Predictions of a model fitted to DFT for real and hypothetical materials

## orthorhombic NaGaBiSb3 (Pnma, No. 62)
ML-DFT (r2SCAN) results
mh*: 0.41 m₀

## rhombohedral Ba2VCu38WO26 (R3m, No. 160)
ML-r2SCAN+U results
mh*: 8.9 m₀

## orthorhombic CaIn2S4 (Fddd, No. 70)
ML-DFT (r2SCAN) results
mh*: 1.07 m₀

## orthorhombic SrAu(NC3) (P21212, No. 18)
ML-DFT (r2SCAN) results
mh*: 0.88 m₀

## monoclinic LiPt2S4 (P2/m, No. 10)
ML-DFT (r2SCAN) results
mh*: 1.21 m₀

## hexagonal Cs4KNaSb2 (P-6m2, No. 187)
ML-r2SCAN+rVV10 results
mh*: 2.76 m₀

## monoclinic Fr2U2Cl5O5 (Pm, No. 6)
ML-r2SCAN+rVV10 results
mh*: 7.9 m₀

## monoclinic Mg3Cd3Ni2F12 (P21/c, No. 14)
ML-r2SCAN+U results
mh*: 6.9 m₀